# Surrogate-model predictions for materials that may not exist (not simulated directly)

1. La2Ag3In4Au (space group P-4m2): ML-DFT (r2SCAN) real relative permittivity (n² − k²) at 633 nm -6.1
2. Ca3Mg2Pd3 (space group P63/mcm): ML-DFT (r2SCAN) real relative permittivity (n² − k²) at 633 nm -10.9
3. Ti3AuSb5 (space group P6_3/mcm): ML-r²SCAN+rVV10 real relative permittivity (n² − k²) at 633 nm 3.7
4. LiCu3Ge (space group P2_1/m): ML-DFT (r2SCAN) real relative permittivity (n² − k²) at 633 nm -10.4
5. HfZr2Ti9Zn2 (space group Cmmm): ML-DFT (r2SCAN) real relative permittivity (n² − k²) at 633 nm -4.3
6. LaPt3Ag2 (space group P6/mmm): ML-DFT (r2SCAN) real relative permittivity (n² − k²) at 633 nm -3.4
7. Fe8Ir8Ru4Rh11Se5 (space group P4/mmm): ML-DFT (r2SCAN) real relative permittivity (n² − k²) at 633 nm -5.6
8. BaCaIn5Fe (space group R3m): ML-DFT (r2SCAN) real relative permittivity (n² − k²) at 633 nm -6.5
9. Cu3AlAs2 (space group P-1): ML-r²SCAN+rVV10 real relative permittivity (n² − k²) at 633 nm 6.0
10. SrY3Zn8Ni6 (space group Immm): ML-DFT (r2SCAN) real relative permittivity (n² − k²) at 633 nm -7.9
11. Sc3Pd4Al (space group R-3m): ML-DFT (r2SCAN) real relative permittivity (n² − k²) at 633 nm -4.5
12. YAg2Pt3Se6 (space group C2/m): ML-r²SCAN+rVV10 real relative permittivity (n² − k²) at 633 nm 12.1
13. TiBiTe4 (space group C2/m): ML-r²SCAN+rVV10 real relative permittivity (n² − k²) at 633 nm 4.9
14. La5RhSn2 (space group Pccn): ML-DFT (r2SCAN) real relative permittivity (n² − k²) at 633 nm 1.7
15. Mg7Cu2Ag3 (space group R3m): ML-DFT (r2SCAN) real relative permittivity (n² − k²) at 633 nm -16.7
16. CsFe2Te3Pd (space group Immm): ML-DFT (r2SCAN) real relative permittivity (n² − k²) at 633 nm 5.3
17. Ta6NbCd (space group I4/mmm): ML-DFT (r2SCAN) real relative permittivity (n² − k²) at 633 nm -5.2
18. MgTiSnPd9 (space group P4/mmm): ML-DFT (r2SCAN) real relative permittivity (n² − k²) at 633 nm -7.0
19. Dy2YMoN4 (space group Fm-3m): ML-DFT (r2SCAN) real relative permittivity (n² − k²) at 633 nm 0.5
20. Sc2PdRhAl4 (space group Amm2): ML-DFT (r2SCAN) real relative permittivity (n² − k²) at 633 nm -3.6
21. Hf4TaSnN2 (space group P-6m2): ML-DFT (r2SCAN) real relative permittivity (n² − k²) at 633 nm -0.9
22. Y2GaCo4Ni5 (space group R3m): ML-DFT (r2SCAN) real relative permittivity (n² − k²) at 633 nm -7.9
23. LaIn4Al8 (space group I4/mmm): ML-DFT (r2SCAN) real relative permittivity (n² − k²) at 633 nm -32.0
24. Al5Zr2 (space group C2/c): ML-DFT (r2SCAN) real relative permittivity (n² − k²) at 633 nm 4.2